Estimates, from a fitted model

Columns: ML-estimated elastic constant c11 [GPa]; ML-estimated formation enthalpy [eV/atom]
B2La5Si, 82 -0.42
Ga6Nd, 111 -0.37
hexagonal F2 [P63/mmc, No. 194], 6.7 -0.22
C6Mg, 630 0.11
cubic Cu2.9492Al0.9088Be0.0568Ir0.0852 [Fm-3m, No. 225], 162 -0.17
V0.7Cr0.3, 286 -0.03
tetragonal As2Cu4O [I4/mmm, No. 139], 145 -0.28
ordered Rb0.75Li0.25Br, 32.2 -1.98
AuSbTi, 158 -0.42
Be4O7Se, 233 -2.35
Ca0.99Sr0.01H2O2 [P-3m1], 100 -2.05
Tl0.95Pd0.05, 44.7 -0.01
ErLaSb2, 126 -1.26
NbO8Sn2Y, 260 -2.67
cubic Al23Ho23Ni54 [Pm-3m, No. 221], 169 -0.56
ordered Rb0.5Cs0.5Cl, 36.9 -2.27
Ti0.22V0.78, 184 -0.05
Ir0.9Mo0.1, 611 -0.12
Hf0.71Y0.29O1.909, 329 -3.89
BiBr6K2Rb, 25.7 -1.47
Ce0.97Y0.03, 25.9 -0.08
GaO, 140 -1.99
CaF8Ni3, 133 -2.73
Cl4O5PbRb2, 34.8 -1.02
cubic Ir0.97I0.03 [Fm-3m, No. 225], 529 0.04
AsCl3F2, 11.2 -1.17
Ta0.7W0.3, 329 -0.06
EuTi0.88Nb0.12O3, 309 -3.43
Ni10PrSi2, 248 -0.42
F6SrTi, 91 -3.83
tetragonal Ga5Se4 [P41212, No. 92], 74 -0.67
In2Nb11, 237 -0.06